Properties predicted by machine learning for known or invented materials (not first-principles results).

When Rb₃Ti₈O₈V₄ (P3̄m1) is calculated with ML-DFT (r2SCAN), the predicted band gap is 0.00 eV. When a-Al–Si–Sr–O–N (19 at.% Al, 16.3 at.% Si, 8.8 at.% Sr, 28 at.% O and 28 at.% N) is calculated with ML-r2SCAN+rVV10 (remark: a learned potential made the glass), the formation energy is -2.19 eV/atom. We ran an ML model of a dielectric-dependent hybrid + spin-orbit coupling on the β-AlIn₀.₂₅Ga₀.₇₅O₃/β-Al₀.₇₅In₀.₅Ga₀.₇₅O₃ heterojunction grown on β-Ga₂O₃(001) (remark: this method failed a lab check) and found that its electron barrier from the first layer into the second is -0.48 eV. We ran ML-r2SCAN+rVV10 with HSE06 band edges on a cubic Nb₃Sn (110)/orthorhombic V₂MoO₈ (010) Schottky contact (remark: this method failed a lab check) and found that its electron barrier is -0.21 eV. We ran ML-r2SCAN, quasi-harmonic to first order on Al₁₀Mg₃Sr₂C₁₀ (P3m1) and found that its mean linear thermal expansion at 300 K by r2SCAN is 7.0 10⁻⁶/K. When N on O's site in ZrO2 (Pca21) (in the growth that favours it most) is calculated with ML-r2SCAN with HSE06 band edges (remark: further charges may be stable), the formation energy with Fermi level in mid gap is 1.57 eV. We ran ML-DFT (r2SCAN) on Mo₂WN₆(121) surface (P1̄) and found that its work function is 5.39 eV. We ran ML-DFT (r2SCAN) on AuZrAs(001) surface (Pnma) and found that its work function is 4.60 eV.